Surrogate-model predictions

Q: What does surrogate r²SCAN+rVV10 give for Fm-3m Al(111) on Fm-3m SnF3(111) (remark: this method failed a lab check: work of separation)?
A: The work of separation is 0.82 J/m².

Task: estimate the surrogate r²SCAN+rVV10 result for the Mo2C(101)/TmAu(100) interface.
Answer: work of separation 3.68 J/m²

Q: What does surrogate r²SCAN+rVV10 give for the ZrB2(10-11)/In4Te3(010) interface (remark: this method failed a lab check: work of separation)?
A: The work of separation is 0.89 J/m².

Task: estimate the surrogate r²SCAN+rVV10 result for the Pt(111)/SnSe2(0001) interface (remark: this method failed a lab check: work of separation).
Answer: work of separation 1.64 J/m²

Q: What does surrogate r²SCAN+rVV10 give for the TaGe2(0001)/ScPt3(111) interface?
A: The work of separation is 3.81 J/m².

Task: estimate the surrogate r²SCAN+rVV10 result for the ZrNi3(0001)/Li2S(111) interface (remark: this method failed a lab check: work of separation).
Answer: work of separation 0.89 J/m²

Task: estimate the surrogate r²SCAN+rVV10 result for the YCu5(0001)/Ag3AsS3(11-20) interface (remark: this method failed a lab check: work of separation).
Answer: work of separation 2.12 J/m²

Q: What does surrogate r²SCAN+rVV10 give for the YB4(001)/LiTl(100) interface?
A: The work of separation is 3.33 J/m².

Task: estimate the surrogate r²SCAN+rVV10 result for Fd-3m LaNi2(110) on P-3m1 MgI2(0001) (remark: this method failed a lab check: work of separation).
Answer: work of separation 0.35 J/m²

Task: estimate the surrogate r²SCAN+rVV10 result for the TiSb2(112)/Pd3Sn(111) interface.
Answer: work of separation 2.23 J/m²

Task: estimate the surrogate r²SCAN+rVV10 result for the HfB2(0001)/Ru(10-10) interface.
Answer: work of separation 6.06 J/m²

Q: What does surrogate r²SCAN+rVV10 give for Sn(100)/PtCoO2(11−20) (remark: this method has passed no lab check, and failed one on pairs that react)?
A: The work of separation is 1.96 J/m².